compound  method  remark  electron injection barrier [eV]
molybdenum/AlGaN2(000-1) interface  ML-r2SCAN with HSE06 band edges  this method failed a lab check  1.90
Ti2In5/3C-SiC(110) interface  ML-r2SCAN with HSE06 band edges  this method failed a lab check  0.52